None of the values below was calculated or measured; each is a machine-learned estimate of what the named method would yield. Some random noise has been added.

When In(101) bonded to TiSi-ended Mn5Si3-type Ti₅Si₃(101̄1) with 9.0e14 atoms/cm² of chlorine in between (remark: not checked against measurements) is treated with ML-estimated DFT-r2SCAN, the work of separation after relaxation is 0.21 J/m2.
The relaxed film-substrate work of separation obtained with ML-estimated DFT-r2SCAN for the interface between Mg(0001) and B-ended aluminium diboride-type VB₂(0001) containing 5.0 chlorine atoms per square nanometre (remark: not checked against measurements) is 2.07 J/m2.
ML-estimated r2SCAN+rVV10 relaxed work of separation (impurity left on the energetically preferred surface) for Re(0001) in contact with Pb-ended tetragonal perovskite-type PbTiO₃(100) across an interface containing an amount of chromium equivalent to 3/4 ML (remark: this method failed a lab check: a work of adhesion's change between two substrates): 2.7 J/m2.
Result for Re(0001) on rutile-type SnO₂(101) with 12.9 atoms/nm² of nitrogen between them (remark: this method failed a lab check: a work of adhesion's change between two substrates), ML-estimated r2SCAN+rVV10 level, work of adhesion (energy per area to part the interface into relaxed surfaces, leaving the impurity where the energy is lower): about 1.1 J/m2.
Note on a film of Mo(110) on bixbyite-type Sc₂O₃(110) with 8.8 fluorine atoms per square nanometre at the interface (remark: not checked against measurements): impurity-modified work of separation with ML-estimated DFT-r2SCAN is 1.4 J/m2.
In this work, the relaxed work of adhesion for the Au(111)/ζ-Fe2N-type W₂C(111) junction incorporating oxygen impurities at 6.1e14 cm⁻² (remark: this method has passed no lab check, and failed one on pairs that react) at the ML-estimated r2SCAN+rVV10 level is 0.9 J/m2.
The ML-estimated r2SCAN+rVV10 result for the film-substrate work of separation (including relaxation, with the impurity remaining on the surface where it is more stable) of Cu(111) in contact with ilmenite-type ZnTiO₃(0001) across an interface containing 1/2 ML of carbon (remark: this method failed a lab check: a work of adhesion's change between two substrates) is 0.7 J/m2.
At the ML-estimated DFT-r2SCAN level, the relaxed separation work (lower of the values for leaving the impurity on the film or on the substrate) for the interface between TiN(001) and TiSi₂(001) (C49 type) containing 10.5 hydrogen atoms per square nanometre (remark: not checked against measurements) is 0.4 J/m2.
With exchange and correlation described by ML-estimated DFT-r2SCAN, the impurity-modified work of separation for the Sn(100)/fluorite-type CaF₂(111) interface with an amount of manganese equivalent to 1.08 ML (remark: not checked against measurements) is 0.1 J/m2.
Method: ML-estimated DFT-r2SCAN; property: film-substrate work of separation (including relaxation, with the impurity remaining on the surface where it is more stable); structure: calcium hexaboride-type LaB₆(111) covered first with 9.0 chromium atoms per square nanometre and then with Al(111) (remark: not checked against measurements); value: 2.50 J/m2.
Based on ML-estimated r2SCAN+rVV10, the interfacial work of separation for Ti-ended 211 MAX-type Ti₂AlN(0001) coated with Tl(0001), with 3.0e14 atoms/cm² of sulfur at the boundary (remark: this method has passed no lab check, and failed one on pairs that react) is estimated at 1.4 J/m2.
The ML-estimated r2SCAN+rVV10 result for the relaxed work of separation (cost per unit area of detaching the film, with the impurity on the more favourable face) of the In(101)/sinoite-type Si₂N₂O(010) interface after the addition of 7.0 chlorine atoms per square nanometre (remark: this method failed its lab check) is 1.0 J/m2.
The relaxed separation work (lower of the values for leaving the impurity on the film or on the substrate) obtained with ML-estimated DFT-r2SCAN for Cu(001) in contact with W5Si3-type W₅Si₃(101) across an interface containing 9.7 atoms of phosphorus per square nanometre (remark: not checked against measurements) is about 1.6 J/m2.
